Approximate values from a learned model for possibly hypothetical materials:

| Compound | Symmetry | Case | Theory | Remark | Result |
|---|---|---|---|---|---|
| orthorhombic LiAl2VN4 | No. 65 | - | ML-DD-r2SCANH with spin-orbit coupling | - | estimated energy band gap 1.02 eV |
| monolayer SnO on TaS2 | - | - | ML-r2SCAN+rVV10 with HSE06 band edges | this method failed a lab check | Φ_Bn 3.28 eV |
| tetragonal Li5NiOF5 | No. 123 | at 300 K | ML-r2SCAN+U | - | lattice thermal conductivity κ_l in the absence of isotopic disorder 8.2 W/m-K |
| film of cubic BaO (100) on rhombohedral Bi2Se3 (0001) | - | - | ML-r2SCAN+rVV10 with HSE06 band edges | - | band offset VBM(BaO) − VBM(Bi2Se3) 0.47 eV |
| monoclinic GaSeS | No. 14 | - | ML-rev-vdW-DF2 | - | formation energy from the elements -0.44 eV/atom |
| orthorhombic VB (010)/SiO2 (101) (I-42d) interface, fit 3 | - | - | ML-r2SCAN+rVV10 with HSE06 band edges | this method failed a lab check | Φ_Bn 2.85 eV |
| CuGa2Si2 | P-3m1 | - | ML-vdW-DF-cx | - | formation energy from the elements 0.10 eV/atom |
| tetragonal ZrPt5Cu2 | No. 139 | - | ML-r2SCAN | - | plasma energy ħω_p 3.65 eV |
| ReB2 on top of CdZnTe2 (001) | - | - | ML-r2SCAN with HSE06 band edges | this method failed a lab check | Φ_Bn 0.78 eV |
| cubic Ba4TlSb3O12 | No. 229 | - | ML-r2SCAN | - | shear modulus 69 GPa |
| tetragonal KAgO | No. 139 | point defect O_i | ML-HSE06 | further charges may be stable | (−/0) charge transition level above the VBM 1.60 eV |
| trigonal Nb3Br7I | No. 156 | - | ML-r2SCAN+rVV10 | - | formation energy from the elements -1.06 eV/atom |
| β-Al1.5Ga0.5O3/β-Al0.5In0.25Ga1.25O3 on β-Al1.25In0.25Ga0.5O3(010) | - | - | an ML model of a dielectric-dependent hybrid + SOC | this method failed a lab check | band offset CBM(β-Al0.5In0.25Ga1.25O3) − CBM(β-Al1.5Ga0.5O3) -1.31 eV |
| orthorhombic lithium orthophosphate | No. 31 | point defect As_O | ML-r2SCAN with HSE06 band edges | further charges may be stable | (0/+) charge transition level above the VBM 2.83 eV |
| B in Ru at 850 K | - | - | ML-r2SCAN | - | ΔG_seg at grain boundaries -1.59 eV |
| Au (001)/CaWO4 (112) interface | - | - | ML-r2SCAN+rVV10 | this method failed a lab check | interfacial work of separation 0.52 J m-2 |